Surrogate-model predictions

[ML-estimated r2SCAN+rVV10] Pm-3m Sc3InN(100) on Fm-3m LaSe(100): work of separation = 1.9 J m⁻²